Estimates for ideal, clean interfaces

Task: estimate the estimated r2SCAN+rVV10 result for Zr2Si(001) [I4/mcm]/V5Si3(100) [I4/mcm].
Answer: interfacial work of separation 4.44 J m⁻²

Task: estimate the estimated r2SCAN+rVV10 result for YRh2(110) [Fd-3m]/TiAl3(112) [I4/mmm].
Answer: interfacial work of separation 3.88 J m⁻²

Q: What does estimated r2SCAN+rVV10 give for Fm-3m HoS(100) on C2/m Hf2Te(001)?
A: The interfacial work of separation is 1.09 J m⁻².

Task: estimate the estimated r2SCAN+rVV10 result for PdCoO2(01-12) [R-3m]/Tb2O2Te(103) [I4/mmm] (remark: this method failed a lab check: work of separation).
Answer: interfacial work of separation 1.52 J m⁻²

Q: What does estimated r2SCAN+rVV10 give for SrMnO3(110) [Pm-3m]/YNiSb(110) [F-43m]?
A: The interfacial work of separation is 2.24 J m⁻².

Task: estimate the estimated r2SCAN+rVV10 result for tetragonal zirconia-type ZrO2(101) with a CuZn(110) overlayer (remark: this method failed a lab check: a work of adhesion's change between two substrates).
Answer: interfacial work of separation 0.73 J m⁻²

Task: estimate the estimated r2SCAN+rVV10 result for Ho(0001) [P6_3/mmc]/NbAs(001) [I4_1md].
Answer: interfacial work of separation 3.81 J m⁻²

Task: estimate the estimated r2SCAN+rVV10 result for Pt(111) on LiCl(001) (rock salt structure) (remark: this method failed a lab check: a work of adhesion's change between two substrates).
Answer: interfacial work of separation 0.57 J m⁻²

Task: estimate the estimated r2SCAN+rVV10 result for Pm-3m ZrIr3(100) on I-42d ZnGeP2(110) (remark: this method failed a lab check: work of separation).
Answer: interfacial work of separation 3.89 J m⁻²

Task: estimate the estimated r2SCAN+rVV10 result for Mo5Si3(110) [I4/mcm]/PbO(100) [Pbcm] (remark: this method failed a lab check: work of separation).
Answer: interfacial work of separation 0.91 J m⁻²

Task: estimate the estimated r2SCAN+rVV10 result for Co2Al9(001) [P2_1/c]/CuAl(001) [C2/m].
Answer: interfacial work of separation 3.12 J m⁻²

Q: What does estimated r2SCAN+rVV10 give for Hf3Te2(001) [I4/mmm]/CaO(100) [Fm-3m] (remark: this method failed a lab check: work of separation)?
A: The interfacial work of separation is 0.37 J m⁻².

Q: What does estimated r2SCAN+rVV10 give for TaSi2(11−21) with an Ir(111) overlayer (remark: this method has passed no lab check, and failed one on pairs that react)?
A: The interfacial work of separation is 5.03 J m⁻².

Task: estimate the estimated r2SCAN+rVV10 result for ZrSi(010) [Cmcm]/Ba2ZnN2(001) [I4/mmm] (remark: this method failed a lab check: work of separation).
Answer: interfacial work of separation 1.09 J m⁻²

Task: estimate the estimated r2SCAN+rVV10 result for TaB(001) [Cmcm]/Ti2AlN(0001) [P6_3/mmc].
Answer: interfacial work of separation 4.75 J m⁻²

Task: estimate the estimated r2SCAN+rVV10 result for LuIr2(100) [Fd-3m]/AlInAs2(001) [P-4m2] [zincblende (100)] (remark: this method failed a lab check: work of separation).
Answer: interfacial work of separation 2.31 J m⁻²

Task: estimate the estimated r2SCAN+rVV10 result for P63/mmc Ti(10-10) on P63/mmc Lu(10-11).
Answer: interfacial work of separation 3.22 J m⁻²

Q: What does estimated r2SCAN+rVV10 give for IrSi(011) [Pnma]/Ir3Si4(100) [Pnma]?
A: The interfacial work of separation is 3.84 J m⁻².

Task: estimate the estimated r2SCAN+rVV10 result for Pt5Se4(001) [P2_1/c]/TaNi2(001) [I4/mmm].
Answer: interfacial work of separation 2.58 J m⁻²

Task: estimate the estimated r2SCAN+rVV10 result for SiO2(101) [I-42d]/GaF3(0001) [R-3c].
Answer: interfacial work of separation 2.75 J m⁻²

Q: What does estimated r2SCAN+rVV10 give for ZrSi(001) [Cmcm]/NiAs(10-10) [P6_3/mmc]?
A: The interfacial work of separation is 2.41 J m⁻².

Q: What does estimated r2SCAN+rVV10 give for PdSi(101) [Pnma]/AgAuF4(112) [I4/mcm] (remark: this method failed a lab check: work of separation)?
A: The interfacial work of separation is 1.37 J m⁻².

Task: estimate the estimated r2SCAN+rVV10 result for Fm-3m Th(100) on Pm-3m ZrRu(110).
Answer: interfacial work of separation 3.05 J m⁻²

Task: estimate the estimated r2SCAN+rVV10 result for CoGa3(001) [P4_2/mnm]/ErMg(100) [Pm-3m].
Answer: interfacial work of separation 3.19 J m⁻²

Task: estimate the estimated r2SCAN+rVV10 result for I4/mcm Ta2Ni(211) on Im-3m W(111).
Answer: interfacial work of separation 5.56 J m⁻²

Task: estimate the estimated r2SCAN+rVV10 result for InGaSb2(001) [P-4m2] [zincblende (100)]/CdTe(110) [F-43m].
Answer: interfacial work of separation 0.5 J m⁻²

Q: What does estimated r2SCAN+rVV10 give for Fm-3m CoSi2(110) on R3c BiAlO3(11-20) (remark: this method failed a lab check: work of separation)?
A: The interfacial work of separation is 2.38 J m⁻².

Q: What does estimated r2SCAN+rVV10 give for Im-3m Nb(100) on P63/mmc Lu(10-11)?
A: The interfacial work of separation is 3.55 J m⁻².

Q: What does estimated r2SCAN+rVV10 give for BaMoO3(100) [Pm-3m]/LaMg2(100) [Fd-3m]?
A: The interfacial work of separation is 2.22 J m⁻².

Task: estimate the estimated r2SCAN+rVV10 result for Sr(10-11) [P6_3/mmc]/Ti(10-11) [P6_3/mmc].
Answer: interfacial work of separation 1.65 J m⁻²

Task: estimate the estimated r2SCAN+rVV10 result for WC(11-20) [P-6m2]/Li(110) [Im-3m].
Answer: interfacial work of separation 2.55 J m⁻²

Q: What does estimated r2SCAN+rVV10 give for α-cristobalite-type SiO2(001) with a Bi(0001) overlayer (remark: this method failed a lab check: a work of adhesion's change between two substrates)?
A: The interfacial work of separation is 0.6 J m⁻².